Surrogate-model predictions

| Formula | Theory | Interfacial work of separation [J/m^2] |
|---|---|---|
| hexagonal WC (11-20)/fcc Cu (100) | ML-predicted r²SCAN+rVV10 | 3.63 |
| Fd-3m Ge(110) on R-3m CuAlO2(01-12) | ML-predicted r²SCAN+rVV10 | 0.71 |
| tetragonal TiGa3 (112)/hexagonal YGa2 (10-11) | ML-predicted r²SCAN+rVV10 | 2.16 |
| trigonal Sb2Te (0001)/cubic LaB6 (111) | ML-predicted r²SCAN+rVV10 | 0.6 |